At the ML-r2SCAN meta-GGA level, MoAg3Al2Nb2Sc (R3m, No. 160) shows a bulk modulus of 133 GPa. At the ML-r²SCAN with HSE06 band edges level, a barium dopant on a rubidium site in RbKN4 (Immm, No. 71) (optimal growth conditions for forming the defect) (remark: further charges may be stable) shows a formation energy with Fermi level in mid gap of 0.00 eV. At the ML-r2SCAN meta-GGA level, the (120) facet of AlGa2Hf2 (Fdd2, No. 43) shows a surface energy of 1.84 J/m². At the ML-r2SCAN meta-GGA level, the (110) surface of Zr3InC (Pm-3m) shows a surface energy of 2.10 J/m². At the ML-r²SCAN+rVV10 level, hexagonal GdInO3 (10-10) on cubic InP (110) (remark: this method failed a lab check) shows a work of separation of 0.96 J/m². At the ML-DFT (PBEsol) level, Y7Si2Se2 (Imm2, No. 44) shows a predicted band gap of 0.00 eV. At the ML-r2SCAN meta-GGA level, Au2Mg3Pd2 (C2/m) shows a plasma frequency of 6.62 eV. At the ML-r2SCAN meta-GGA level, Sc3ZnPd4Pt (Fmmm) shows a shear modulus of 40.3 GPa. According to ML-r²SCAN+U, the (11-20) facet of AlFeO3 (R-3c, No. 167) has an ionization potential of 6.92 eV. At the ML-r²SCAN+rVV10 level, non-crystalline ZrBaOxNy (Zr:Ba = 83:17, O:N = 80:20) (remark: a learned potential made the glass) shows a formation energy of -3.19 eV/atom. According to ML-r2SCAN meta-GGA, Ba2Ta2ZnFe4NiSn (P4/mmm) has a resistivity at 300 K of 72 μΩ cm. According to ML-r2SCAN meta-GGA, In5NiSc3 (P-62m, No. 189) has a plasma frequency of 2.71 eV. At the ML-r²SCANh level, CoTl4Np2Li4PS9 (C2/m, No. 12) shows a predicted band gap of 1.20 eV. At the ML-r2SCAN meta-GGA level, Sr3In6Ga11Ag3 (Pmmm) shows a bulk modulus of 55 GPa. At the ML-r2SCAN meta-GGA level, RuNi8GaC2 (P4/mmm, No. 123) shows a shear modulus of 84 GPa. At the ML-r2SCAN meta-GGA level, OsRu4WC4 (P-6m2, No. 187) shows a bulk modulus of 367 GPa. According to ML-r2SCAN meta-GGA, a-W0.69Si0.16B0.15 (remark: a learned potential made the glass) has a formation energy of 0.15 eV/atom. According to ML-r2SCAN meta-GGA, Sc2Rh2Y (Immm, No. 71) has a bulk modulus of 103 GPa. At the ML-r2SCAN meta-GGA level, Mg2Ba8Li6PF23 (I4/mmm, No. 139) shows a shear modulus of 42.1 GPa. At the ML-r²SCAN+rVV10 with HSE06 band edges level, Pt3Sn (111)/LaInO3 (001) shows an electron barrier of 2.09 eV. According to ML-r²SCAN with HSE06's shift, amorphous Ba60Te32Ge8 oxide (remark: a learned potential made the glass; this method failed a lab check) has a predicted Tauc gap of 3.83 eV. According to ML-r²SCAN+rVV10, bilayer CdPb2O2Cl2 (remark: this method failed a lab check) has a work of separation of 0.358 J/m². According to ML-r²SCAN+rVV10, Fe (110)/TaN-terminated tungsten carbide-type TaN (10−11) (remark: this method failed a lab check) has a work of separation of 3.84 J/m². At the ML-r²SCAN+rVV10 with HSE06 band edges level, Pb (001)/LaAlO3 (11−20) shows an electron barrier of 1.46 eV.